Estimates, from a fitted model

Each compound, then its ML-estimated bandgap [eV]
Cs3Ta0.8Mo0.2O8: 3.33
Cs3V2AsS11: 1.64
RbGdHgSe3: 2.44
CsCa0.94Tm0.06I3: 4.90
Al3.68Ga0.32Ge3: 0.83
P0.2As0.8: 0.36
Al0.99In0.01N: 5.91
Cs2SnBr0.75Cl5.25: 4.14
NaZn2BCl2O3: 6.17
Ga0.42In1.58Se3: 1.98
MgHg3S4 (P63mc): 1.55
Ba2SiTe4: 1.75
Hg3Te2Cl1.8F0.2: 2.54
Cs2AgBiBr5.37I0.63: 2.22
YAsSe2O: 1.20
WS0.42Se1.58: 1.77
Pr3IO8: 3.17
KLaWSe4: 1.20
YSBO2: 4.13
CsZrCuF: 1.58
HgGa2Te4: 1.30
AgIn0.05Ga0.95SnS4: 2.34
CoO0.93F0.07 (R-3m): 3.05
Sc2Ge0.75Pt0.25O5: 3.68
K2NbAgO4: 3.55
Cl6Pb4Se: 2.89
GaAs0.98Sb0.02: 1.32
SrMgGeSe4: 2.41
Ti0.98Sc0.02O2: 3.23
La0.04Dy0.96FeO3 (Pnma): 2.09
Tl2Si2Se5: 1.97
Ag2.25Li0.75S (I-42m): 1.29